Mo2O4(P2O7) in Pnma, no. 62, Ta dopant on a Mo site by ML-DD-RSH-CAM (remark: further charges may be stable) => (0/-) CTL above the VBM 3.5 eV
In2Sn3S7 in P31, In on S's site by ML-HSE06 hybrid DFT (remark: further charges may be stable) => (0/-) CTL above the VBM 0.9 eV
BVO4 in P-1, no. 2, vacant B site by ML-r2SCAN with HSE06 band edges (remark: further charges may be stable) => (0/-) CTL above the VBM 2.0 eV
InAlN2 in Pna2_1, no. 33, Mg dopant on an Al site by ML-r2SCAN with HSE06 band edges (remark: further charges may be stable) => (0/-) CTL above the VBM 0.7 eV
Cu2InAlS4 in I-4, no. 82, Mg dopant on an In site by ML-r2SCAN with HSE06 band edges (remark: further charges may be stable) => (0/-) CTL above the VBM 0.2 eV
silicon diselenide in Ibam, no. 72, Cr dopant on a Si site by ML-HSE06 hybrid DFT (remark: further charges may be stable) => (0/-) CTL above the VBM 1.0 eV
zinc diphosphide in P4_32_12, no. 96, N dopant on a P site by ML-HSE06 hybrid DFT (remark: further charges may be stable) => (0/-) CTL above the VBM 1.9 eV
Ca2TiO4 in Pnma, no. 62, Ag dopant on a Ca site by ML-DD-RSH-CAM (remark: further charges may be stable) => (0/-) CTL above the VBM 3.5 eV
La2GaN3 in C2/c, no. 15, Cr dopant on a Ga site by ML-r2SCAN with HSE06 band edges (remark: further charges may be stable) => (0/-) CTL above the VBM 2.3 eV
Nb3SBr7 in P3m1, no. 156, interstitial H by ML-HSE06 hybrid DFT (remark: further charges may be stable) => (0/-) CTL above the VBM 1.4 eV
MnGeO4 in Pnma, no. 62, N dopant on an O site by ML-HSE06 hybrid DFT (remark: further charges may be stable) => (0/-) CTL above the VBM 2.2 eV
MgZnTe2 in P-4m2, no. 115, Mn dopant on a Zn site by ML-r2SCAN+rVV10 with HSE06 band edges (remark: further charges may be stable) => (0/-) CTL above the VBM 2.5 eV
tin disulfide in P6_3mc, no. 186, Ga dopant on a Sn site by ML-r2SCAN+rVV10 with HSE06 band edges (remark: further charges may be stable) => (0/-) CTL above the VBM 0.8 eV
Au2O(SeO3)2 in Pba2, no. 32, F dopant on an O site by ML-HSE06 hybrid DFT (remark: further charges may be stable) => (0/-) CTL above the VBM 2.4 eV
monocalcium aluminate in Cccm, no. 66, Al antisite on the O site by ML-r2SCAN with HSE06 band edges (remark: further charges may be stable) => (0/-) CTL above the VBM 5.0 eV
AsSF in P21/m, O on F's site by ML-HSE06 hybrid DFT (remark: further charges may be stable) => (0/-) CTL above the VBM 1.1 eV
CdCa3S4 in P-43m, no. 215, Ca antisite on the S site by ML-r2SCAN with HSE06 band edges (remark: further charges may be stable) => (0/-) CTL above the VBM 3.6 eV
Ca2BiVO6 in Cmc2_1, no. 36, C dopant on a Bi site by ML-r2SCAN with HSE06 band edges (remark: further charges may be stable) => (0/-) CTL above the VBM 3.3 eV
Be2Ge2As3P in C2, B on Ge's site by ML-HSE06 hybrid DFT (remark: further charges may be stable) => (0/-) CTL above the VBM 0.0 eV
InP in F-43m, C on P's site by ML-HSE06 hybrid DFT (remark: further charges may be stable) => (0/-) CTL above the VBM 0.1 eV
AgHgNBr in Pmma, no. 51, vacant Ag site by ML-HSE06 hybrid DFT (remark: further charges may be stable) => (0/-) CTL above the VBM 0.3 eV
LiBiCu2F8 in I422, no. 97, F self-interstitial by ML-r2SCAN with HSE06 band edges (remark: further charges may be stable) => (0/-) CTL above the VBM 1.6 eV
MgBe4Se2S3 in P3m1, no. 156, vacant Se site by ML-DD-RSH-CAM (remark: further charges may be stable) => (0/-) CTL above the VBM 3.6 eV
LiHf2SbAs2O12 in R-3c, no. 167, N dopant on an O site by ML-r2SCAN with HSE06 band edges (remark: further charges may be stable) => (0/-) CTL above the VBM 2.6 eV
BaNiO2 in Cmcm, no. 63, C dopant on an O site by ML-r2SCAN with HSE06 band edges (remark: further charges may be stable) => (0/-) CTL above the VBM 1.5 eV
Sr2PbS4 in Ama2, Pb on S's site by ML-r2SCAN+rVV10 with HSE06 band edges (remark: further charges may be stable) => (0/-) CTL above the VBM 2.2 eV
copper niobium sulfide in P-43m, no. 215, Mn dopant on a Nb site by ML-HSE06 hybrid DFT (remark: further charges may be stable) => (0/-) CTL above the VBM 1.2 eV
barium tetragermanate in P321, no. 150, Se dopant on a Ge site by ML-HSE06 hybrid DFT (remark: further charges may be stable) => (0/-) CTL above the VBM 4.3 eV
magnesium selenate in Cmcm, no. 63, F dopant on an O site by ML-r2SCAN with HSE06 band edges (remark: further charges may be stable) => (0/-) CTL above the VBM 2.8 eV
kappa-alumina, Mg dopant on an Al site by ML-r2SCAN with HSE06 band edges (remark: further charges may be stable) => (0/-) CTL above the VBM 1.8 eV
Cd2Zr3O8 in C2/m, no. 12, Zr antisite on the Cd site by ML-HSE06 hybrid DFT (remark: further charges may be stable) => (0/-) CTL above the VBM 4.5 eV
zirconium silicate in I4_1/a, no. 88, Al dopant on a Zr site by ML-r2SCAN with HSE06 band edges (remark: further charges may be stable) => (0/-) CTL above the VBM 1.2 eV